Estimated by a model fitted to DFT

[ML-predicted HSE06] hafnon, HfSiO4, Lu_Si-K_i pair: binding energy (positive if they attract) (Lu_Si(-1) + K_i(-1) → Lu_Si–K_i(-2)) = 0.12 eV
[ML-estimated HSE06] rutile GeO2, P_O-S_O complex: defect-pair binding energy for P_O(-1) + S_O(0) → P_O–S_O(-1) = 0.2 eV
[ML-predicted HSE06] quartz (SiO2) in P3221, nearest-neighbour configuration of Fe occupying one Si site and the Be-on-Si substitution: complex binding energy for total charge -3 = -1.79 eV
[ML-estimated HSE06] diamond-cubic Ge in Fd-3m, Mg at a site normally held by Ge paired with Sb at a site normally held by Ge at nearest-neighbour distance: binding energy for E_F pinned at mid-gap = 0.81 eV
[surrogate HSE06] wurtzite AlN, Br on N's site next to Ta on Al's site: binding energy evaluated at the conduction band's bottom = 1.63 eV
[surrogate HSE06] monoclinic HfO2, Cu interstitial paired with a Mn interstitial: binding energy with pair and constituents neutral = 1.47 eV
[ML-predicted HSE06] crystalline InGaZnO4, with Ga and Zn ordered in rows, substitutional Mg on the Ga site immediately neighbouring O substituting for In: defect-pair binding energy for Mg_Ga(-1) + O_In(+2) → Mg_Ga–O_In(+1) = 1.03 eV
[ML-HSE06] 4H-SiC, O on the C sublattice paired with F substituting for Si at nearest-neighbour distance: binding energy of the +2 complex = 2.57 eV
[ML-HSE06] rock-salt MgO, Mg-site Ge with an adjacent Mg vacancy with charge -2: migration barrier = 2.25 eV
[ML-estimated HSE06] 2H-MoS2, C on the S sublattice directly beside the As-on-S substitution: complex binding energy, As_S(-1) + C_S(0) → As_S–C_S(-1) = 0.63 eV
[surrogate HSE06] monoclinic ZrO2 in P21/c, Ca_Zr-Li_i complex: pair binding energy at total charge -1 = 0.68 eV
[surrogate r2SCAN] Al2O3 in C2/m, -4 state of Cu_Al with a neighbouring V_Al, θ-phase: migration enthalpy = 2.31 eV
[estimated r2SCAN] GaN in P63mc, Cd migration by the interstitial mechanism, wurtzite, charge 0: migration barrier = 0.74 eV
[ML-predicted HSE] A-type La2O3, Te atom occupying an O lattice site adjacent to an interstitial vanadium atom: binding energy (positive if they attract) (Te_O(0) + vanadium_i(+1) → Te_O–vanadium_i(+1)) = 0.66 eV
[surrogate HSE06] Hf0.5Zr0.5O2 in hafnia's polar orthorhombic form, with Hf and Zr in alternate (001) planes, In_Zr-Te_O pair: binding energy with the Fermi level at mid-gap = 0.5 eV
[ML-estimated HSE06] hexagonal BN, vanadium at an interstitial site complexed with a Ga-for-B substitution: binding energy of the complex ((Ga(B)-vanadium(i))^+2 from Ga(B)^0 + vanadium(i)^+2, positive = bound) = 0.52 eV
[ML-predicted HSE06] cubic Y2O3 in Ia-3, one Co atom in an interstitial position immediately neighbouring interstitial O: neutral complex dissociation energy = 4.05 eV
[estimated HSE06] diamond cubic silicon in #227, Cr interstitial paired with a vanadium interstitial: binding energy (positive if they attract) (Cr_i(0) + vanadium_i(0) → Cr_i–vanadium_i(0)) = 1.11 eV
[ML-predicted r2SCAN] Si2N2O in Cmc21, interstitial Mo atoms with charge +3, orthorhombic: migration enthalpy = 1.07 eV
[surrogate r2SCAN] CaF2 in Fm-3m, molybdenum migration by the interstitial mechanism, fluorite-type, charge +3: activation energy for migration = 2.57 eV
[estimated r2SCAN] Sc2O3, diffusing C interstitials [+2], bixbyite: hopping barrier for long-range diffusion = 1.79 eV
[surrogate HSE06] wurtzite ZnO, substitutional Cu on the Zn site paired with substitutional Ta on the Zn site at nearest-neighbour distance (remark: shallow levels aren't counted): E(+2/+1) − E_VBM = 2.14 eV
[ML-HSE06] wurtzite BeO, scandium substituting for beryllium paired with interstitial nitrogen (remark: shallow levels aren't counted): position of the -2/-4 level above the VBM = 9.42 eV
[ML-HSE06] tetragonal SrTiO3 in I4/mcm, nearest-neighbor pair of an extra, interstitial Co atom and P replacing a Ti atom: binding energy (positive if they attract) (P_Ti(-1) + Co_i(+1) → P_Ti–Co_i(0)) = 0.45 eV